Machine-learning estimates, not calculations

P6/mmm VB2(10-12) on P21/m HfS3(001) was studied in ML-predicted r2SCAN+rVV10 (remark: this method failed a lab check: work of separation), where its work of separation equals 1.86 J/m².

Li(111) [Im-3m] on TaO<sub>2</sub>(100) [P4<sub>2</sub>/mnm] was studied in ML-predicted r2SCAN+rVV10, where its work of separation equals 1.41 J/m².

HfB<sub>2</sub>(0001) [P6/mmm] on ScAl<sub>3</sub>(110) [Pm-3m] was studied in ML-predicted r2SCAN+rVV10, where its work of separation equals 3.61 J/m².

Within ML-predicted r2SCAN+rVV10, P63/mmc PtSb(10-10) on P63/mmc Ti3Al(0001) is found to have a work of separation of 2.97 J/m².

Within ML-predicted r2SCAN+rVV10, the Ir(001)/TiSi(001) interface (remark: this method has passed no lab check, and failed one on pairs that react) is found to have a work of separation of 4.86 J/m².

YH<sub>2</sub>(111) [Fm-3m] on CuTe(001) [Pmmn] was studied in ML-predicted r2SCAN+rVV10, where its work of separation equals 1.05 J/m².

the Li(110)/TiSi(210) interface was studied in ML-predicted r2SCAN+rVV10 (remark: this method has passed no lab check, and failed one on pairs that react), where its work of separation equals 1.82 J/m².

Na(111) [Im-3m] on La(111) [Fm-3m] was studied in ML-predicted r2SCAN+rVV10, where its work of separation equals 0.83 J/m².